Estimates, from a fitted model

ML-estimated Young modulus [GPa]
PN: 140
Li₇ZnSbAs₂: 75
Hf₅Si₄: 240
Ag₂Se₀.₉S₀.₁: 32
K2Li18Ge17: 45
Eu₃Pt₄Ge₆: 110
Re₀.₈₈W₀.₁₂C: 562
SrPr3(CoAs)8: 130
Ta₀.₇₆V₀.₂₄C: 500
C0.728N0.182Ti: 480
Hf₀.₁W₀.₉C: 554
CoPdCr: 210
Zr₁.₃Cr₁.₇: 110
Sm₂C₂O₇: 120
ZrC₀.₈₁₇B₀.₀₄₃N₀.₁: 380
CeCr₄N₁₂: 220
Co₂WSi₄: 260
Ta₀.₅₁Fe₀.₄₉: 260
ScFe₃.₀₇Al₈.₉₃: 200
AlH₂ [Fm3̄m]: 45
HfVW: 160
B₂BeH₁₄O₂: 15
Y2In9Ni3: 100
Ti3Mo2C3N2: 460
Mo0.59Ta0.41S2: 90
Zr₀.₆₇Nb₀.₃₃C: 450
La₀.₁₄Co₄Sb₁₁.₆₃P₀.₀₅: 150
TlTe2 [Pa-3]: 30
NaSi₀.₂₇Ge₀.₇₃: 29
Ti0.44V0.56C: 490
Zr0.94La0.06: 80
Co₈O: 210